According to ML-r2SCAN+rVV10, C₈H₁₀F₂P₆O₃ [P1̄] has a mean electron effective mass of 5 m_e.